Surrogate-model predictions

| Crystal | Functional | Remark | Work of separation [J/m²] |
|---|---|---|---|
| Fm-3m Co(100)/Cmce LaOS(111) | estimated r2SCAN+rVV10 | this method failed a lab check: work of separation | 1.2 |